Machine-learned estimates follow: all values approximate what the named method would give, and none is a calculation or measurement. Some random noise has been added.

ML-r2SCAN | the C_Si substitutional defect located at the Si(110)/Be boundary (remark: an idealized interface) | segregation energy (dopant energy at the best interface site minus that inside the semiconductor) | -1.0 eV
When substitutional As at the boundary between Si(110) and a film of Zr5Ge3 (Mn5Si3 type) (remark: an idealized interface) is treated with ML-r2SCAN, the minimum segregation energy (interface minus semiconductor interior, at the most favourable site) is -1.2 eV.
Our ML-r2SCAN estimate of the segregation energy for a single Mo interstitial at the boundary between Si(111) and a film of WP2 (remark: an idealized interface) is -2.6 eV.
In this work, the dopant segregation energy (positive if the dopant prefers the semiconductor interior to every interface site) for Sn at a site normally held by Si at the interface of Bi on Si(111) (remark: an idealized interface) at the ML-r2SCAN level is -0.4 eV.
The ML-r2SCAN value of the dopant segregation energy for the In (body-centred tetragonal)/Ge(111) interface with the B-on-Ge substitution (remark: an idealized interface) is 0.1 eV.
When an interstitial Co atom at the buried interface of PtTe2-covered Si(110) (remark: an idealized interface) is treated with ML-r2SCAN, the minimum segregation energy (interface minus semiconductor interior, at the most favourable site) is -1.40 eV.
In ML-r2SCAN, the bulk-to-interface transfer energy (dopant energy at the best interface site minus that in the semiconductor) associated with the HfN/SiGe(110) heterointerface hosting the Zr interstitial (remark: an idealized interface) is -2.7 eV.
The bulk-to-interface segregation energy for Er5Si3 on Si(001) with interstitial B at the interface (remark: an idealized interface), according to ML-r2SCAN, is -4.41 eV.
Method: ML-r2SCAN; property: segregation energy (best interface site versus semiconductor bulk, negative values favour pile-up); structure: one Li atom in an interstitial position placed at the ScSi-on-Si(111) interface (remark: an idealized interface); value: -0.3 eV.
For the W/Si(111) heterointerface hosting interstitial Ru (remark: an idealized interface), the segregation energy expected from ML-r2SCAN is about -2.34 eV.
For Bi occupying one Si site at the interface between ScAg and SiGe(001) (remark: an idealized interface), ML-r2SCAN gives the best-site segregation energy as -1.4 eV.
The table lists the ML-r2SCAN segregation energy for Mg on a host lattice site at the boundary between SiGe(110) and a film of Mg (remark: an idealized interface) as -1.5 eV.
Going by ML-r2SCAN, the dopant segregation energy for an extra S atom between lattice sites at the buried interface of Au2Ga-covered Si(001) (remark: an idealized interface) should be -2.4 eV.
In the ML-r2SCAN description of interstitial Ti at the boundary between Si(110) and a film of Ca5Ge3 (remark: an idealized interface), the interface segregation energy is -1.0 eV.
In this work, the segregation energy per dopant atom for Mo at an interstitial site at the interface of Si(110) with an overlayer of GdSi (remark: an idealized interface) at the ML-r2SCAN level is -2.61 eV.
For the Na_i defect at the interface that SiGe(110) forms with Cr (remark: an idealized interface), the segregation energy (energy change on moving the dopant from inside the semiconductor to its most stable interface site) at the ML-r2SCAN level of theory is -0.94 eV.
ML-r2SCAN dopant segregation energy (positive if the dopant prefers the semiconductor interior to every interface site) for interstitial Mn at the interface that Si(110) forms with AuSn (remark: an idealized interface): -1.3 eV.
